Crystal	Space group	Case	Method	Energy of formation [eV]
SrBi2O4	C2/m, no. 12	neutral O vacancy (VO), O-rich limit	ML-r2SCAN meta-GGA	3.51